Estimates, from a fitted model

B1 Ge1 Na1 O4 [I4̄] (RT): ML-estimated low-frequency dielectric constant = 5.9